ML-DFT-r2SCAN predicts that the Sn–V antisite pair in intermetallic VSn$_2$ (Fddd) (charge: 0) has a total energy change on exchanging the positions of two nearby atoms of 2.16 eV.
ML-r2SCAN+rVV10 predicts that a film of CuCl(110) on CuGaS$_2$(101), lattice match 2 (remark: this method failed a lab check) has an interface separation energy of 0.63 J m-2.
ML-r2SCAN+rVV10 with HSE06 band edges predicts that an Ag(001) coating on Si-terminated La$_2$SiO$_5$(010) has a barrier height Φ$_{Bn}$ of 2.30 eV.
ML-r2SCAN+rVV10 with HSE06 band edges predicts that a Fe(110) coating on Zr-terminated SrZrO$_3$(010) has a barrier height Φ$_{Bn}$ of 1.78 eV.
ML-r2SCAN+rVV10 gives Sc(0001) on TaN-ended TaN(10−11) (tungsten carbide structure) (remark: this method failed a lab check) a work of interfacial separation per unit area of 3.95 J m-2.
ML-HSE06 + SOC gives the junction between Al$_{0.1875}$Ga$_{0.8125}$As$_{0.4375}$P$_{0.5625}$ and GaAs$_{0.5625}$P$_{0.4375}$, strained to GaAs (001) (remark: this method failed a lab check) a conduction band offset ΔE$_c$ (positive if lower in Al$_{0.1875}$Ga$_{0.8125}$As$_{0.4375}$P$_{0.5625}$) of 0.04 eV.
an ML model of a learned potential predicts that non-crystalline Si-Ta-O (cation ratio Si:Ta = 83:17) has a dens. of 3.02 g/cm3.
ML-r2SCAN with HSE06 band edges predicts that a molybdenum dopant on an arsenic site in monoclinic CoAs$_2$ (remark: further charges may be stable) has a (+/0) CTL above the VBM of 0.22 eV.
ML-r2SCAN+rVV10 predicts that monolayer GaS on IrTe2 has a rigid work of separation of 0.24 J m-2.
ML-DFT-r2SCAN predicts that intermetallic Y$_2$ZrAu$_3$Al$_4$ (P-4m2) has a shear modulus of 40.8 GPa.
ML-DFT-r2SCAN gives Tl2NaPbF6 (Fm-3m) (remark: without LO-TO splitting) a highest phonon wavenumber at q = 0 (without LO–TO splitting) of 417 1/cm.
ML-DFT-r2SCAN gives a neutral missing strontium atom in SrC$_2$As$_2$ (I4/mmm) (Sr-rich) a ΔE$_f$ of 3.92 eV.
ML-DFT-r2SCAN predicts that a neutral missing oxygen atom in SbMn$_7$O$_{12}$ (Im-3) (O-rich) has a ΔE$_f$ of 3.37 eV.
ML-r2SCAN+U gives LiCrGe2O6 (C2/c) an electron band mass of 2.69 m_0.
an ML model of a dielectric-dependent hybrid + SOC gives the junction between β-Al$_{0.5}$In$_{0.25}$Ga$_{1.25}$O$_3$ and β-Al$_{0.75}$Ga$_{1.25}$O$_3$, strained to β-Al$_{0.5}$Ga$_{1.5}$O$_3$ (010) (remark: this method failed a lab check) a conduction band offset ΔE$_c$ (positive if lower in β-Al$_{0.5}$In$_{0.25}$Ga$_{1.25}$O$_3$) of 0.60 eV.
ML-DFT-r2SCAN predicts that Y$_3$VPt$_2$In$_2$Sn (Amm2) has a bulk modulus B of 99 GPa.
an ML model of a dielectric-dependent hybrid + SOC gives the junction between K$_{0.5}$Na$_{0.5}$Ta$_{0.25}$Nb$_{0.75}$O$_3$ and BaZr$_{0.5}$Ti$_{0.5}$O$_3$, strained to La$_{0.5}$Y$_{0.5}$Ga$_{0.25}$Sc$_{0.75}$O$_3$ (001) (remark: this method failed a lab check) a conduction band offset ΔE$_c$ (positive if lower in K$_{0.5}$Na$_{0.5}$Ta$_{0.25}$Nb$_{0.75}$O$_3$) of 0.92 eV.
ML-r2SCAN with hybrid band edges predicts that amorphous Sr0.7Al0.3O0.99P0.11 on Ge (remark: a learned potential made the glass; this method failed a lab check) has a conduction band discontinuity (Sr$_{0.7}$Al$_{0.3}$O$_{0.99}$P$_{0.11}$ minus Ge) of 2.07 eV.
ML-DFT-r2SCAN predicts that lithium gadolinium tungsten oxide (Li$_3$Gd$_3$W$_2$O$_{12}$) (Pnma) has a shear modulus of 65 GPa.
ML-DFT-r2SCAN gives nickel platinum germanide (Ni$_3$PtGe$_2$) (P4mm) a plasma frequency of 3.80 eV.
ML-r2SCAN+rVV10 predicts that the (210) surface plane of intermetallic CaAuPb (Pnma) has a work function φ of 3.62 eV.
ML-r2SCAN with HSE06 band edges predicts that Mo$_8$P$_5$ in contact with Si(100), with Er segregated at the interface (remark: this method failed a lab check; 4f levels left out) has a barrier height Φ$_{Bn}$ of 0.34 eV.
ML-DFT-r2SCAN predicts that Sr$_2$H$_3$F (Pmc2$_1$) has an electron band mass of 1.00 m_0.
ML-r2SCAN+D3 gives non-crystalline Te-As-Ge-Ga (37 at.% As, 14 at.% Ge and 8 at.% Ga, balance Te) (remark: a learned potential made the glass) a formation energy of 0.03 eV per atom.
ML-DFT-r2SCAN predicts that As$_3$PSN$_4$O$_3$ (C2) (remark: without LO-TO splitting) has a highest phonon wavenumber at q = 0 (without LO–TO splitting) of 1391 1/cm.
ML-r2SCAN+U predicts that Ca6GeAl(BO3)6 (P-1) has a shear modulus of 51 GPa.
ML-DFT-r2SCAN gives crystalline CdW on a-HfO$_2$, with 4.5 interfacial O atoms per nm² (remark: a learned potential made the glass) an unrelaxed work of adhesion of 2.59 J m-2.
ML-r2SCAN with HSE06 band edges gives a samarium dopant on an aluminum site in Sr$_3$Al$_3$Ge$_2$SbO$_{14}$ (P321) (in the growth that favours it most) (remark: further charges may be stable) a formation energy ΔE$_f$ with the Fermi level at the center of the bandgap of 1.88 eV.
ML-DFT-r2SCAN predicts that the (001) surface of Be2H2Se (I-42d) has a VBM depth below vacuum of 6.32 eV.
ML-DFT-r2SCAN gives the (010) surface plane of nickel lithium molybdenum selenide (Ni$_3$LiMo$_6$Se$_8$) (P-1) a VBM depth below vacuum of 5.01 eV.
ML-r2SCAN+rVV10 with HSE06 band edges predicts that a Pd(001) coating on TiO2-terminated SrTiO$_3$(001) has a barrier height Φ$_{Bn}$ of 0.77 eV.
ML-DFT-r2SCAN predicts that the (1-10) surface plane of Ge$_2$Au$_{13}$ (P-1) has a specific surface energy of 0.72 J m-2.